Tl2Mg(SeO3)2 in No. 166 by ML-HSE06 → electronic permittivity 4.0